1. Cd5Te4S [Pbcm]: ML-r2SCAN and r2SCAN+rVV10 high-frequency dielectric constant 7.4
2. Mg4TeS3 [R-3m]: ML-r2SCAN ε_∞ (r2SCAN) 5.8
3. Sr8Ni3Pd2O13 [P63/mmc]: ML-HSE06 high-frequency dielectric constant 4.1
4. Na8PaNb7O24 [R3]: ML-HSE06 high-frequency dielectric constant 4.2
5. Ba2HfO4 [Cm]: ML-HSE06 high-frequency dielectric constant 3.9
6. Sb2OF8 [P2/c]: ML-r2SCAN ε_∞ (r2SCAN) 2.3
7. Ni2ScNbO6 [P-1]: ML-HSE06 high-frequency dielectric constant 4.7
8. Tl2MnGeTe4 [I-42m]: ML-HSE06 high-frequency dielectric constant 11
9. CdSeO3 [P21/c]: ML-r2SCAN ε_∞ (r2SCAN) 3.6
10. LaSnTe3 [P2_1/c]: ML-r2SCAN ε_∞ (r2SCAN) 11
11. Ca2Zn2TeO3 [Pmma]: ML-r2SCAN high-frequency dielectric constant 4.9
12. Y2CuRuO6 [C2/m]: ML-PBEsol+U high-frequency dielectric constant 7.4
13. InVO3 [R-3]: ML-r2SCAN high-frequency dielectric constant 5.7
14. RaMoO4 [Pnma]: ML-r2SCAN+U high-frequency dielectric constant 3.2
15. K3Na2In4Br9 [I4/mmm]: ML-r2SCAN ε_∞ (r2SCAN) 4.0
16. ScGaTe3 [R3m]: ML-r2SCAN ε_∞ (r2SCAN) 10